{"compound": "Zr0.46Al0.35Hf0.11Ba0.08Ox glass", "method": "ML-r2SCAN+rVV10", "remark": "a learned potential made the glass", "formation energy [eV/atom]": -3.52}
{"compound": "Hf3 In4 O18 Zr3", "space_group": "P-1", "method": "ML-r2SCAN", "electronic permittivity": 4.59}